Estimates from a network trained on simulations for materials that may not exist

Task: estimate the ML-r²SCAN+rVV10 result for InAlS$_3$ (Cmc2$_1$, #36) (300 K).
Answer: lattice thermal conductivity along the c axis 7 W/mK